Surrogate-model predictions

When Ti(Ca)-C(Ca) in alpha-CaF2 is calculated with ML-HSE06 (remark: shallow levels aren't counted), the (2+/1+) level relative to the valence band maximum is 4.86 eV.
We ran ML-estimated HSE06 on Re(Ti)-P(O) in rutile TiO2 (remark: shallow levels aren't counted) and found that its (7+/2+) level relative to the valence band maximum is 1.81 eV.
When Mn(i)-Sb(Ga) in wurtzite GaN is calculated with ML-estimated HSE06 (remark: shallow levels aren't counted), the (1+/0) level relative to the valence band maximum is 3.14 eV.
We ran ML-predicted HSE06 on Br(Si)-B(Si) in diamond cubic Si [Fd-3m] (remark: shallow levels aren't counted) and found that its (2+/1+) level relative to the valence band maximum is 0.63 eV.
When Cr(i)-Al(Zr) in monoclinic ZrO2 [P2_1/c] is calculated with estimated HSE06 (remark: shallow levels aren't counted), the (1−/2−) level relative to the valence band maximum is 5.1 eV.
When the vanadium interstitial complexed with tin on a lattice site in cubic diamond (C) is calculated with ML-predicted HSE06 (remark: shallow levels aren't counted), the (2+/1+) level relative to the valence band maximum is 1.61 eV.
We ran estimated HSE06 on C(Mg)-Be(Mg) in rock-salt MgO (remark: shallow levels aren't counted) and found that its (0/1−) level relative to the valence band maximum is 5.34 eV.
We ran estimated HSE06 on Be on Al's site next to Cd on Al's site in α-Al2O3 [R-3c] (remark: shallow levels aren't counted) and found that its (1+/0) level relative to the valence band maximum is 0.8 eV.
When F(i)-Se(O) in beta-Ga2O3 [C2/m] is calculated with ML-predicted HSE06 (remark: shallow levels aren't counted), the (3+/1+) level relative to the valence band maximum is 1.11 eV.
When K(i)-Cu(Hf) in monoclinic HfO2 [P2_1/c] is calculated with estimated HSE06 (remark: shallow levels aren't counted), the (0/1−) level relative to the valence band maximum is 1.77 eV.
We ran ML-estimated HSE06 on Mn(Al)-Mn(Al) in 2H-AlN (remark: shallow levels aren't counted) and found that its (1−/2−) level relative to the valence band maximum is 3.06 eV.
When B on Sr's site next to La on Sr's site in tetragonal SrTiO3 [I4/mcm] is calculated with estimated HSE06 (remark: shallow levels aren't counted), the (2+/0) level relative to the valence band maximum is 3.14 eV.
We ran surrogate HSE06 on F(i)-C(N) in h-BN [P6_3/mmc] (remark: shallow levels aren't counted) and found that its (0/1−) level relative to the valence band maximum is 3.09 eV.
We ran ML-predicted HSE06 on Nb(Si)-Ba(Si) in β-Si3N4 (remark: shallow levels aren't counted) and found that its (2+/1+) level relative to the valence band maximum is 0.11 eV.
We ran ML-predicted HSE06 on V(Hf)-La(Hf) in ordered Hf0.5Zr0.5O2 [Pc] (an ordered alloy) (remark: shallow levels aren't counted) and found that its (3−/5−) level relative to the valence band maximum is 2.25 eV.
When Na(i)-V(W) in 2H-WSe2 is calculated with estimated HSE06 (remark: shallow levels aren't counted), the (0/1−) level relative to the valence band maximum is 0.45 eV.
When Lu(Ga)-As(Zn) in InGaZnO4 [P2/m] (an ordered alloy) is calculated with estimated HSE06 (remark: shallow levels aren't counted), the (2+/1+) level relative to the valence band maximum is 1.78 eV.
When Li(i)-As(Ge) in diamond-cubic Ge [Fd-3m] is calculated with ML-predicted HSE06 (remark: shallow levels aren't counted), the (2+/0) level relative to the valence band maximum is 0.56 eV.
We ran ML-estimated HSE06 on Mg(Si)-F(Si) in 4H-SiC (remark: shallow levels aren't counted) and found that its (0/1−) level relative to the valence band maximum is 1.45 eV.
When Sn(Al)-Cu(Al) in cubic AlAs is calculated with ML-predicted HSE06 (remark: shallow levels aren't counted), the (0/1−) level relative to the valence band maximum is 0.67 eV.
When Mo on In's site next to interstitial H in bixbyite In2O3 [Ia-3] is calculated with ML-predicted HSE06 (remark: shallow levels aren't counted), the (4+/3+) level relative to the valence band maximum is 1.32 eV.
When Co(i)-C(S) in 2H-MoS2 is calculated with ML-estimated HSE06 (remark: shallow levels aren't counted), the (1+/0) level relative to the valence band maximum is 0.23 eV.
We ran ML-predicted HSE06 on As on Si's site next to Te on O's site in α-quartz SiO2 [P3221] (remark: shallow levels aren't counted) and found that its (2+/1+) level relative to the valence band maximum is 0.31 eV.
We ran ML-estimated HSE06 on As on Ce's site next to Cl on O's site in ceria (CeO2) [Fm-3m] (remark: shallow levels aren't counted) and found that its (5+/4+) level relative to the valence band maximum is 0.06 eV.
When Mn(i)-Cl(i) in α-SnO [P4/nmm] is calculated with ML-estimated HSE06 (remark: shallow levels aren't counted), the (2+/1+) level relative to the valence band maximum is 0.25 eV.
We ran ML-HSE06 on N(i)-Li(i) in zinc-blende GaAs (remark: shallow levels aren't counted) and found that its (1+/0) level relative to the valence band maximum is 0.19 eV.
When Al on La's site next to Cu on La's site in hexagonal La2O3 [P-3m1] is calculated with ML-HSE06 (remark: shallow levels aren't counted), the (1+/0) level relative to the valence band maximum is 0.81 eV.
We ran ML-HSE06 on Ga(P)-Be(In) in zinc-blende InP (remark: shallow levels aren't counted) and found that its (1+/0) level relative to the valence band maximum is 0.46 eV.
We ran ML-HSE06 on Cd(Be)-Br(O) in α-BeO (remark: shallow levels aren't counted) and found that its (1+/1−) level relative to the valence band maximum is 7.21 eV.
We ran ML-predicted HSE06 on Li(i)-F(As) in cubic BAs [F-43m] (remark: shallow levels aren't counted) and found that its (1+/0) level relative to the valence band maximum is 0.75 eV.